Q: What does ML-r²SCAN give for gittinsite (CaZrSi$_{2}$O$_{7}$)?
A: The bulk modulus is 149 GPa.

Task: estimate the ML-r2SCAN+rVV10 result for In$_{7}$Ga$_{31}$Sb$_{6}$As$_{32}$ (P1).
Answer: bulk modulus 67 GPa

Q: What does ML-r2SCAN+D4 give for Bi$_{6}$MoO$_{9}$Br$_{6}$ (Pc)?
A: The bulk modulus is 40.4 GPa.

Q: What does ML-r²SCAN give for Zr3Pd3PtRh2 (C2/m)?
A: The bulk modulus is 188 GPa.

Task: estimate the ML-r2SCAN+U result for Sc$_{2}$NbCrO$_{8}$ (Amm2).
Answer: bulk modulus 193 GPa

Task: estimate the ML-r²SCAN result for Sc$_{6}$Al$_{2}$Sn$_{6}$Mo (Pm).
Answer: bulk modulus 80 GPa

Task: estimate the ML-r²SCAN result for La$_{2}$Ni$_{17}$ (R3m).
Answer: bulk modulus 159 GPa

Q: What does ML-r2SCAN+U give for V2Sn4O11 (P-1)?
A: The bulk modulus is 191 GPa.

Q: What does ML-r²SCAN give for Nb$_{9}$Tc$_{11}$Zn$_{3}$Ge$_{37}$ (P4mm)?
A: The bulk modulus is 169 GPa.

Q: What does ML-r²SCAN give for Sr$_{3}$Cu$_{4}$Si$_{2}$ (Cmmm)?
A: The bulk modulus is 54 GPa.

Task: estimate the ML-r2SCAN+U result for Nb$_{3}$ZnCo$_{4}$F$_{22}$ (P2$_{1}$/c).
Answer: bulk modulus 44.0 GPa

Q: What does ML-GGA-PBEsol give for CaYP2 (R-3m)?
A: The bulk modulus is 68 GPa.